La2ZnSb3 (P-4m2, #115) by ML-r²SCAN -> imaginary part of the interband dielectric function at 2 eV 10.2
delafossite AuAlO2 (R-3m, #166) by ML-r²SCAN -> c-axis hole mass mh,c 2.27 m₀
SrAc2Si2S8 (Cc, #9) by ML-r²SCAN -> incompressibility K 42 GPa
PuReS4O12 (Cc, #9), at 300 K by ML-r2SCAN+U -> 100 × κC/(κP + κC) 33.2
PbMo2O8 (P-3m1) by ML-r2SCAN+rVV10 shifted to the HSE06 gap -> Abbe number 19.2
Pb8Zr3TaO16 (I-4, #82) by ML-r²SCAN -> Pugh's ratio B/G 2.19
Ba12SnGe2P12 (P21, #4) by ML-r2SCAN+rVV10 and r2SCAN -> conduction-band polaron mass 1.14 m₀
Ag2Hg2SiS5 (P-4, #81) by ML-r2SCAN+rVV10 and r2SCAN -> largest effective e31 of a substrate-clamped film 0.87 C/m2
Cs2Mg3Cl8 (C2/m, #12) by ML-r2SCAN + spin-orbit coupling -> r2SCAN band gap with spin-orbit coupling 5.69 eV
La2ZnS4 (Pnma) by ML-r²SCAN -> hole Fröhlich parameter αh 2.36
La2TeMoO9(111) surface (Pbca, #61), from the bulk band edges by ML-HSE06 -> CBM depth below vacuum 2.91 eV
TaMnGa6 (P4/mmm, #123) by ML-r²SCAN -> incompressibility K 108 GPa
Mg2TeS (P4/mmm, #123) by ML-r²SCAN -> electron density-of-states effective mass 0.35 m₀
RbZn2(SeO3)2(OH) (P-1, #2) by ML-r2SCAN shifted to the HSE06 gap -> Abbe number 42.1
TbPtZnAl2 (I4mm, #107) by ML-r²SCAN (remark: 4f levels left out) -> predicted Eg^SOC 0.00 eV
SrP2 (P21/c, #14), H interstitial, in the growth that favours it most by ML-r2SCAN with HSE06 band edges (remark: further charges may be stable) -> ΔEf(q = -1) with the Fermi energy at the VBM 2.54 eV